Estimated by a model fitted to DFT

[estimated r2SCAN+rVV10] tetragonal Cr5B3 (101) on top of tetragonal Cu2ZnGeSe4 (001) (remark: this method failed a lab check: work of separation): work of separation = 2.67 J/m2
[estimated r2SCAN+rVV10] tetragonal Mo2N (001) on top of cubic KCl (100) (remark: this method failed a lab check: work of separation): work of separation = 0.62 J/m2
[estimated r2SCAN+rVV10] Fd-3m HfMo2(110) on I4/mmm In(101): work of separation = 3.11 J/m2
[estimated r2SCAN+rVV10] Ti (0001)/C40-structured VSi2 (11−21) (remark: this method has passed no lab check, and failed one on pairs that react): work of separation = 4.54 J/m2
[estimated r2SCAN+rVV10] orthorhombic BaPd (010) on top of orthorhombic AgCuS (010) (remark: this method failed a lab check: work of separation): work of separation = 1.24 J/m2
[estimated r2SCAN+rVV10] CaF2-type NiSi2 (111) on top of monoclinic TaAs2 (20-1): work of separation = 1.75 J/m2
[estimated r2SCAN+rVV10] rhombohedral NaRhO2 (10-14) on top of B1 NaI (110): work of separation = 0.61 J/m2
[estimated r2SCAN+rVV10] Fm-3m NdSe(100) on P42/mnm CrO2(110): work of separation = 3.08 J/m2
[estimated r2SCAN+rVV10] rhombohedral Ga2O3 (0001) on top of hexagonal Na3As (10-10): work of separation = 1.83 J/m2
[estimated r2SCAN+rVV10] B2 PrCd (110) on top of hexagonal GaN (11-20) (remark: this method failed a lab check: work of separation): work of separation = 2.03 J/m2
[estimated r2SCAN+rVV10] γ-Ca2GeO4 (100) on top of cubic CaO (100): work of separation = 1.03 J/m2
[estimated r2SCAN+rVV10] face-centered cubic Ac (100) on top of hexagonal ScB2 (0001): work of separation = 3.79 J/m2
[estimated r2SCAN+rVV10] I4/mmm TiAl3(001) on Cmm2 V2MoO8(010) (remark: this method failed a lab check: work of separation): work of separation = 3.31 J/m2
[estimated r2SCAN+rVV10] rhombohedral RbSmO2 (0001) on top of tetragonal Ba2CaWO6 (101): work of separation = 0.96 J/m2
[estimated r2SCAN+rVV10] cubic LaB6 (111) on top of hexagonal MoC (10-11): work of separation = 2.72 J/m2
[estimated r2SCAN+rVV10] hexagonal CdSe (10-10) on top of monoclinic MgV2O6 (10-1): work of separation = 0.36 J/m2
[estimated r2SCAN+rVV10] cubic Fe (110) on top of orthorhombic NiSi (001): work of separation = 3.79 J/m2
[estimated r2SCAN+rVV10] face-centered cubic Au (111) on top of cubic TiNiSn (110) (remark: this method failed a lab check: work of separation): work of separation = 2.92 J/m2
[estimated r2SCAN+rVV10] ε-Cu15Si4 (100) on top of tetragonal PbF4 (001) (remark: this method failed a lab check: work of separation): work of separation = 3.35 J/m2
[estimated r2SCAN+rVV10] tetragonal ScPO4 (110) on top of monoclinic MgV2O6 (001): work of separation = 1.06 J/m2
[estimated r2SCAN+rVV10] orthorhombic Ni2Si (101) on top of zircon-type NbBO4 (110) (remark: this method failed a lab check: work of separation): work of separation = 1.51 J/m2
[estimated r2SCAN+rVV10] face-centered cubic Au (111) on top of tetragonal TiAl3 (001): work of separation = 3.39 J/m2
[estimated r2SCAN+rVV10] P-6m2 InSe(0001) on P63mc InN(0001)A: work of separation = 0.69 J/m2
[estimated r2SCAN+rVV10] orthorhombic As2O5 (100) on top of orthorhombic CaCl2 (110): work of separation = 0.88 J/m2
[estimated r2SCAN+rVV10] tetragonal MoO2 (101) on top of rhombohedral IrF3 (0001) (remark: this method failed a lab check: work of separation): work of separation = 1.83 J/m2
[estimated r2SCAN+rVV10] rhombohedral Zr3O (0001) on top of monoclinic NbAs2 (001): work of separation = 3.7 J/m2
[estimated r2SCAN+rVV10] tetragonal Hf3Te2 (001) on top of tetragonal Hf5Te4 (100): work of separation = 0.39 J/m2
[estimated r2SCAN+rVV10] α-Ta (110) on top of hexagonal CuScO2 (10-10) (remark: this method failed a lab check: work of separation): work of separation = 2.17 J/m2
[estimated r2SCAN+rVV10] Pm-3m RuAl(100) on I4/mcm Cr5B3(112): work of separation = 5.84 J/m2
[estimated r2SCAN+rVV10] Cd (0001)/C (001) (diamond type) (remark: this method failed its lab check): work of separation = 1.28 J/m2
[estimated r2SCAN+rVV10] hexagonal Zr (0001) on top of trigonal Ag2F (10-10): work of separation = 4.05 J/m2
[estimated r2SCAN+rVV10] B2 TlCl (110) on top of cubic PbTe (110): work of separation = 0.45 J/m2